Values estimated by a neural network for real and hypothetical materials (not simulated directly).

We ran an ML model of a dielectric-dependent hybrid + SOC on the lead titanate/calcium zirconate heterojunction grown on Ba0.5Pb0.5TiO3(001) (remark: this method failed a lab check) and found that its conduction band offset (CaZrO3 relative to PbTiO3) is 2.32 eV. When the β-Al1.25In0.5Ga0.25O3/β-AlxIn1−xGaO3 (x = 0.75) heterojunction grown on β-Al0.5In0.25Ga1.25O3(010) is calculated with an ML model of a dielectric-dependent hybrid + SOC (remark: this method failed a lab check), the conduction band offset (β-Al0.75In0.25GaO3 relative to β-Al1.25In0.5Ga0.25O3) is 0.11 eV.